| formula | space group | system | functional | remark | result |
|---|---|---|---|---|---|
| a-(SnO₂)₀.₅₀₈(ZnO)₀.₃₆₂(Ga₂O₃)₀.₁₃ | - | - | ML-DFT (r2SCAN) | a learned potential made the glass | static dielectric constant 14.0 |
| CoBa₅O₆ | C2/m, no. 12 | temperature: 300 K | ML-r²SCAN+U | - | isotopically pure lattice thermal conductivity 1.38 W m⁻¹ K⁻¹ |
| NiY₆Br₁₀ | P-1, no. 2 | - | ML-hybrid DFT (HSE06) | - | predicted band gap 0.84 eV |
| BiZnSr₂P | P2₁/m, no. 11 | substitutional lanthanum impurity at the strontium site (LaSr), Δμ at the growth limit of lowest defect ΔHf | ML-r²SCAN+rVV10 with HSE06 band edges | further charges may be stable | formation energy ΔEf with the Fermi level at the center of the bandgap 0.66 eV |